Learned estimates of DFT results for known or invented materials:

ML-r2SCAN+rVV10 run on amorphous Hf29.6Mg3.8B1.4O65.2 (remark: a learned potential made the glass) finished: mass density ρm = 8.87 g/cc